Estimates for ideal, clean interfaces

- TbAsO₄(100) [I4₁/amd]/YVO₄(100) [I4₁/amd] interface: surrogate r2SCAN+rVV10 ideal work of separation (W_sep) 1.65 J m⁻²
- Bi(011̄5) [R3̄m]/RbPrSe₂(101̄1) [R3̄m] interface: surrogate r2SCAN+rVV10 (remark: this method failed a lab check: work of separation) ideal work of separation (W_sep) 0.41 J m⁻²
- Ba₂CaWO₆(001) [I4/m]/CuRhO₂(101̄1) [R3̄m] interface: surrogate r2SCAN+rVV10 ideal work of separation (W_sep) 1.15 J m⁻²
- Fm-3m HfO2(111) on Fm-3m KCl(110): surrogate r2SCAN+rVV10 ideal work of separation (W_sep) 0.48 J m⁻²
- Nb₄O₅(201) [P4₂/nmc]/La₂O₃(0001) [P3̄m1] interface: surrogate r2SCAN+rVV10 (remark: this method failed a lab check: work of separation) ideal work of separation (W_sep) 1.54 J m⁻²
- WC(112̄0) [P6̄m2]/NbRu(110) [P4/mmm] interface: surrogate r2SCAN+rVV10 ideal work of separation (W_sep) 5.14 J m⁻²
- Pm-3m PaIr3(100) on P4/nmm LaSF(101): surrogate r2SCAN+rVV10 (remark: this method failed a lab check: work of separation) ideal work of separation (W_sep) 2.08 J m⁻²
- BaTiO₃(010) [Amm2]/BaCu₂O₂(001) [I4₁/amd] interface: surrogate r2SCAN+rVV10 ideal work of separation (W_sep) 0.91 J m⁻²
- NdS(100) [Fm3̄m]/Nb₅Se₄(110) [I4/m] interface: surrogate r2SCAN+rVV10 ideal work of separation (W_sep) 1.02 J m⁻²
- V-terminated VB₂(0001)–Zr(0001) interface: surrogate r2SCAN+rVV10 (remark: this method has passed no lab check, and failed one on pairs that react) separation work 4.37 J m⁻²
- ScSi(111) [Cmcm]/InTe(110) [Fm3̄m] interface: surrogate r2SCAN+rVV10 ideal work of separation (W_sep) 1.31 J m⁻²
- PtSi(011)–RuAl(110) interface: surrogate r2SCAN+rVV10 (remark: this method has passed no lab check, and failed one on pairs that react) separation work 3.14 J m⁻²